To the reader: each result here is what a machine-learned model estimates the named functional would give, not a calculation or measurement. Some random noise has been added.

At the estimated r2SCAN level, the dopant segregation energy (positive if the dopant prefers the semiconductor interior to every interface site) for an interstitial Hf atom at the interface between Rh and Ge(001) (remark: an idealized interface) is -4.2 eV.
Question: For interstitial Sc at the interface of Si(110) with an overlayer of YGe (CrB type) (remark: an idealized interface), what is the segregation energy (best interface site versus semiconductor bulk, negative values favour pile-up) in estimated r2SCAN? Answer: -1.8 eV.
The estimated r2SCAN functional places the segregation energy for the Pd_i defect where ZrSi2 meets SiGe(110) (remark: an idealized interface) at -2.0 eV.
Using estimated r2SCAN, we find that the energy of segregation (dopant at the optimal interface site minus dopant in the semiconductor) for S on the Si sublattice in the interfacial region of Rh2Ge/SiGe(001) (remark: an idealized interface) is -2.0 eV.
For one H atom in an interstitial position at the boundary between SiGe(001) and a film of Dy0.9Si0.1O1.55 (remark: an idealized interface; a learned potential made the glass), the bulk-to-interface transfer energy (dopant energy at the best interface site minus that in the semiconductor) expected from estimated r2SCAN is about -2.57 eV.
